{"compound": "Rb4MoPtF14", "space_group": "Cm, No. 8", "method": "ML-r2SCAN meta-GGA", "splitting of the top two valence bands [eV]": 0.022}
{"compound": "AgRbZrCl6", "space_group": "P-31c", "method": "ML-r2SCAN+rVV10", "splitting of the top two valence bands [eV]": 0.000}
{"compound": "Cs3Na3MgBr8", "space_group": "R-3m, No. 166", "method": "ML-r2SCAN+rVV10", "splitting of the top two valence bands [eV]": 0.002}
{"compound": "HgZnIn4O8", "space_group": "R3m, No. 160", "method": "ML-r2SCAN meta-GGA", "splitting of the top two valence bands [eV]": 0.001}
{"compound": "RbLi2PSe4", "space_group": "I-42m, No. 121", "method": "ML-r2SCAN+rVV10", "splitting of the top two valence bands [eV]": 0.117}
{"compound": "Li2SiH3", "space_group": "C2/c, No. 15", "method": "ML-r2SCAN meta-GGA", "splitting of the top two valence bands [eV]": 0.500}
{"compound": "C14H13NOS", "space_group": "P2_1, No. 4", "method": "ML-r2SCAN+rVV10", "splitting of the top two valence bands [eV]": 0.002}
{"compound": "C16H14F6N4O6S2Se2", "space_group": "P-1, No. 2", "method": "ML-r2SCAN+rVV10", "splitting of the top two valence bands [eV]": 0.095}